Task: estimate the ML-r2SCAN+rVV10 with HSE06 band edges result for the ThO2(110)–Cu3Au(111) interface.
Answer: electron injection barrier 3.48 eV

Task: estimate the ML-r2SCAN+rVV10 with HSE06 band edges result for the Ta2O5(111)–V(110) interface.
Answer: electron injection barrier 0.60 eV

Task: estimate the ML-r2SCAN+rVV10 with HSE06 band edges result for the YF3(001)–Ir(001) interface.
Answer: electron injection barrier 4.98 eV

Q: What does ML-r2SCAN+rVV10 with HSE06 band edges give for the MgCO3(10−14)–Cr(110) interface?
A: The electron injection barrier is 2.33 eV.

Task: estimate the ML-r2SCAN+rVV10 with HSE06 band edges result for the LaOCl(001)–Cu(001) interface.
Answer: electron injection barrier 1.57 eV

Q: What does ML-r2SCAN+rVV10 with HSE06 band edges give for the rutile-type GeO2(110)–RuAl(110) interface?
A: The electron injection barrier is 0.80 eV.

Q: What does ML-r2SCAN+rVV10 with HSE06 band edges give for the TiO2-terminated SrTiO3(001)–Au(001) interface?
A: The electron injection barrier is 0.68 eV.

Q: What does ML-r2SCAN+rVV10 with HSE06 band edges give for the BeAl2O4(101)–TiAl(101) interface?
A: The electron injection barrier is 3.96 eV.

Q: What does ML-r2SCAN+rVV10 with HSE06 band edges give for the NaTaO3(120)–Cr(110) interface?
A: The electron injection barrier is 0.00 eV.

Task: estimate the ML-r2SCAN+rVV10 with HSE06 band edges result for the MgO(110)–W(110) interface.
Answer: electron injection barrier 2.55 eV

Task: estimate the ML-r2SCAN+rVV10 with HSE06 band edges result for Pd(001) on MgO(110) (rock salt structure).
Answer: electron injection barrier 3.63 eV

Task: estimate the ML-r2SCAN+rVV10 with HSE06 band edges result for the CaTiO3(100)–Al3Sc(111) interface.
Answer: electron injection barrier 0.03 eV